Learned estimates of DFT results for real and hypothetical materials (not calculations).

Li₂ScBiS₄ in #74 | ML-DFT-HSE06 | estimated direct band gap with SOC: 2.27 eV
Si₁₆H₂₀N₁₀O₄S₂Zn in #2 | ML-r²SCAN+rVV10 shifted to the HSE06 gap | long-wavelength Δn: 0.091
Lu(101̄1) (P6₃/mmc)/LiTa₃O₈(010) (C2/c) | ML-r²SCAN+rVV10 with HSE06 band edges (remark: this method failed a lab check) | Schottky barrier height for holes: 4.61 eV
Sn₅Se₂I₆ in #12 | ML-r²SCAN + SOC | CB spin splitting: 0.0 meV
Ru₃Te₄ in #166 | ML-r²SCAN+rVV10 | elastic tensor component C44: 26.8 GPa
BaAs2O6 in C2 | ML-r²SCAN+rVV10 shifted to the HSE06 gap | static refractive index n(0): 1.71
Rb₂TaSCl₅ in #107 | ML-r²SCAN+rVV10 | density of states effective mass of holes: 5.0 m₀
Mg₂FeMn₃ in #166 | ML-DFT-r2SCAN | Pugh ratio (K/G): 1.30
Sc₂Pd₄CuGa₃ in #115 | ML-DFT-r2SCAN | absorption cross section per unit volume of a small sphere in water from 400 to 700 nm: 21.8 μm²/μm³
CaCO₃(213̄4) (R3̄c) on Cu(110) (Fm3̄m), lattice match 4 | ML-r²SCAN+rVV10 | shortest nearest-neighbor distance across the interface: 2.02 Å
LiVO₃ (lithium metavanadate) in #8 | ML-DFT-r2SCAN | vibrational free energy at 200 K: 66.7 meV per atom
Y3HfS4 in P4/mmm | ML-DFT-r2SCAN | lowest free-carrier plasma energy: 5.36 eV
Ni₄Ir₃Ag in #12 | ML-DFT-r2SCAN | lowest free-carrier plasma energy: 3.21 eV
Na₈Co₇H₂₄ in #164 | ML-DFT-r2SCAN | absolute spin polarisation at the Fermi level: 4.0 %
C₁₂H₂₄F₃O₁₂Tb in #146 | ML-r²SCAN+rVV10 (remark: 4f levels left out) | estimated direct-gap volume deformation potential aV: -0.22 eV
In4Ni15Sn in P4/m | ML-DFT-r2SCAN | lowest energy among non-FM spin configurations, referenced to FM: 6 meV per magnetic atom
NdN(100) (Fm3̄m) on Sr₃SiO(010) (Pnma) | ML-r²SCAN+rVV10 | shortest nearest-neighbor distance across the interface: 2.25 Å
RbBiCaBr₆ in #149 | ML-r²SCAN+rVV10 shifted to the HSE06 gap | Abbe number: 17.2
Ac3Ge10Os4 in Pm-3n | ML-DFT-r2SCAN | DOS at the Fermi level: 0.462 per eV per atom
ScSiAgAu₈ in #12 | ML-DFT-r2SCAN | imaginary part of the interband dielectric function at 0.75 eV: 59
La2Ta3Ge4 in Cmce | ML-DFT-r2SCAN | elastic tensor component C12: 76 GPa
MgCu2Al in P63/mmc | ML-DFT-r2SCAN | fraction of daylight transmitted by a 10-nm-thick film: 21.4 %
Li(110) (Im3̄m) on ZrTe₃(001) (P2₁/m) | ML-r²SCAN+rVV10 | shortest nearest-neighbor distance across the interface: 2.66 Å
CsRbAuBr in #160 | ML-r²SCAN+rVV10 shifted to the HSE06 gap | static refractive index n(0): 1.86
SiC9 in Pnnm, neutral Si vacancy, Si-rich | ML-DFT-r2SCAN | unrelaxed defect formation energy: 4.62 eV
ScNb2C2 in R-3m | ML-DFT-r2SCAN | longitudinal sound velocity vL: 7.30 km/s
CaO₂ (calcium dioxide) in #194 | ML-r²SCAN + SOC | spin-splitting coefficient αCB: 0.0000 eV Å
Ca₃Zn₂Bi₄ in #12 | ML-r²SCAN+rVV10 | imaginary part of the interband dielectric function at 0.5 eV: 13.3
Ca₂Ge₃CuSn₂S₈ in #2 | ML-r²SCAN + SOC | spin-splitting energy ΔE (VB): 0.00 meV
Ce₂SCl₄ in #15 | ML-r²SCAN+U | energy distance to the next-lowest conduction band with the same spin orientation: 0.00 eV
PbCu₂MgSnTe₄ in #8 | ML-r²SCAN+rVV10 | estimated band-gap energy (incl. SOC): 0.21 eV
Mg₂OF₂ in #137 | ML-DFT-r2SCAN | ΘD: 697 K